Surrogate-model predictions

Task: estimate the ML-estimated HSE result for a selenium substitutional adjacent to lithium in an interstitial position in c-elemental silicon (remark: shallow levels aren't counted).
Answer: (+1/0) thermodynamic transition level above the valence band edge 1.09 eV

Task: estimate the ML-predicted HSE result for a carbon substitutional on silicon adjacent to a zinc substitutional on silicon in alpha-quartz silicon(IV) oxide (P3221) (remark: shallow levels aren't counted).
Answer: (-1/-2) thermodynamic transition level above the valence band edge 3.2 eV